ML-r²SCAN+rVV10 predicts that a two-layer WNiTe2 slab (remark: this method failed a lab check) has an interfacial work of separation of 0.366 J/m2.

ML-r²SCAN+rVV10 predicts that a two-layer PdO2 slab (remark: this method failed a lab check) has an interfacial work of separation of 0.384 J/m2.